Compound	Symmetry	System	Method	Remark	Result
Bi28Ru8PbCl20	C2/m	-	ML-r²SCAN and r²SCAN+rVV10	-	optical dielectric constant 10.6
SrAl(BO₃)F₂	P-62c, no. 190	one aluminum and one boron atom with their lattice sites swapped, charge: 0	ML-DFT (r2SCAN)	-	E_f (close antisite pair) 2.47 eV
AgVO₃·H₂O	Pnma, no. 62	Cl-for-O substitution (Cl_O)	ML-r²SCAN+rVV10 with HSE06 band edges	further charges may be stable	(+1/0) level relative to the valence band maximum 1.83 eV
a-B₀.₆Si₀.₄O₁.₂₄N₀.₃₁/InGaAs₂ heterojunction	-	-	ML-r²SCAN with hybrid band edges	a learned potential made the glass; this method failed a lab check	conduction band offset (B₀.₆Si₀.₄O₁.₂₄N₀.₃₁ relative to InGaAs₂) 4.69 eV
BaSb on amorphous Al2O3	-	-	ML-DFT (r2SCAN)	a learned potential made the glass; this method failed a lab check	EWF 3.40 eV
potassium magnesium phosphate	P6₃, no. 173	-	ML-DFT (r2SCAN)	-	B0 47.1 GPa
Li₅Fe₃O₈	C2, no. 5	-	ML-hybrid DFT (HSE06)	-	optical dielectric constant 5.30
Hg₈Cd₃MoTe₁₂	P1, no. 1	-	ML-r²SCAN+rVV10	-	modulus of rigidity (G) 11.0 GPa
V₄C₂AsP	P-6m2, no. 187	-	ML-DFT (r2SCAN)	-	estimated E_gap 0.00 eV
Mg3Ta on amorphous SiO2	-	-	ML-DFT (r2SCAN)	a learned potential made the glass	work of separation W_sep without relaxation 1.18 J m⁻²
Cu2ZnSiTe4	I-42m	N on Te's site	ML-hybrid DFT (HSE06)	further charges may be stable	(0/-1) level relative to the valence band maximum 0.03 eV
Cs₃Mn₂SCl₁₂	P-3, no. 147	-	ML-r²SCAN+rVV10	-	average electron effective mass 4.8 mₑ
a-Ta₀.₇₉Hf₀.₁₂Sc₀.₀₉O₂.₃₅	-	-	ML-r²SCAN+rVV10	a learned potential made the glass	mass density (ρ) 7.57 g/cm3
Ca₃ZnIn₂Sb₂O₁₂	P-3, no. 147	-	ML-hybrid DFT (HSE06)	without LO-TO splitting	highest phonon wavenumber at q = 0 (without LO–TO splitting) 712 cm-1
W (110) [Im-3m]/Sr₂NI (0001) [R-3m] stack	-	-	ML-r²SCAN+rVV10 with HSE06 band edges	this method failed a lab check	electron barrier height 0.88 eV
amorphous Hf58La30Sr12 oxide	-	-	ML-r²SCAN+rVV10	a learned potential made the glass	mass density (ρ) 7.73 g/cm3
LiMnP	P4/nmm, no. 129	Li vacancy defect (Vac_Li), in the growth that favours it most	ML-r²SCAN with HSE06 band edges	further charges may be stable	formation energy with the Fermi level at midgap 0.30 eV
amorphous aluminum titanium hafnium oxynitride (Ti/(Al+Ti+Hf) = 0.28, Hf/(Al+Ti+Hf) = 0.19, N/(N+O) = 0.5)	-	-	ML-DFT (r2SCAN)	a learned potential made the glass	low-frequency dielectric constant 18.1
Nb₂NiRuSb₂	I-42d, no. 122	Ru vacancy defect (Vac_Ru), in the growth that favours it most	ML-r²SCAN with HSE06 band edges	further charges may be stable	formation energy with the Fermi level at midgap 1.30 eV
amorphous Ti69Al20Zr11 oxide	-	-	ML-r²SCAN+rVV10	a learned potential made the glass	Young modulus 133 GPa
PrNiIn	I4₁22, no. 98	-	ML-DFT (r2SCAN)	-	ρ(300 K) 82 μΩ cm
HfVZn₄	F-43m, no. 216	-	ML-DFT (r2SCAN)	-	estimated E_gap 0.00 eV
a-Al₂O₃–crystalline W₃Pt interface	-	-	ML-DFT (r2SCAN)	a learned potential made the glass; this method failed a lab check	EWF 4.62 eV
solid solution of cobalt in palladium at a temperature of 700 K	-	-	ML-DFT (r2SCAN)	-	GB segregation free energy -0.17 eV
Ta₃NbC₄	Cmmm, no. 65	-	ML-DFT-PBEsol	-	ρ(300 K) 17.1 μΩ cm
CdZnSe₂	Cm, no. 8	As-for-Se substitution (As_Se), in the growth that favours it most	ML-r²SCAN+rVV10 with HSE06 band edges	further charges may be stable	formation energy with the Fermi level at midgap 0.78 eV
Sn₁₈Ge₆Sb₇As₂₁P₄	C2, no. 5	-	ML-hybrid DFT (HSE06)	-	estimated E_gap 0.52 eV
Sr₄CsAuO₆	C2/m, no. 12	native O interstitial (Oᵢ)	ML-hybrid DFT (HSE06)	further charges may be stable	(0/-1) level relative to the valence band maximum 1.75 eV
NaGePPdS₆	I4/mcm, no. 140	-	ML-DFT (r2SCAN)	-	effective mass of holes 1.94 mₑ
NiSi₂/Ge (100) interface	-	-	ML-r²SCAN with HSE06 band edges	this method failed a lab check	electron barrier height 0.57 eV
K₂BaP₄O₁₂	Ima2, no. 46	-	ML-DFT (r2SCAN)	-	formation energy per atom -2.59 eV/atom
a-Mg₂Al₂O₅/single-layer WS₂ heterojunction	-	-	ML-r²SCAN with hybrid band edges	a learned potential made the glass; this method failed a lab check	conduction band offset (Mg₂Al₂O₅ relative to WS₂) 2.48 eV